Machine-learning estimates, not calculations

Q: What does ML-predicted r2SCAN+rVV10 give for TbMg(100) with an Al(100) overlayer?
A: The W_sep is 2.42 J/m².

Q: What does ML-predicted r2SCAN+rVV10 give for Fm-3m Co2FeSi(100) on Pnma LaYO3(100) (remark: this method failed a lab check: work of separation)?
A: The W_sep is 1.87 J/m².

Task: estimate the ML-predicted r2SCAN+rVV10 result for the V(110)/Na2O(110) (antifluorite type) interface (remark: this method failed a lab check: a work of adhesion's change between two substrates).
Answer: W_sep 1.77 J/m²

Task: estimate the ML-predicted r2SCAN+rVV10 result for Bi(0001) with a V3Ge(111) overlayer.
Answer: W_sep 1.98 J/m²

Q: What does ML-predicted r2SCAN+rVV10 give for NiMnSb(111) with a ScB2(0001) overlayer?
A: The W_sep is 4.35 J/m².

Task: estimate the ML-predicted r2SCAN+rVV10 result for Ti3SiC2(0001) with a MoB2(10-14) overlayer.
Answer: W_sep 4.81 J/m²

Task: estimate the ML-predicted r2SCAN+rVV10 result for ZnSe(110) with a Ta2C(01-11) overlayer (remark: this method failed a lab check: work of separation).
Answer: W_sep 1.6 J/m²

Task: estimate the ML-predicted r2SCAN+rVV10 result for IrO2(101) with a Zr2InN(0001) overlayer.
Answer: W_sep 6.27 J/m²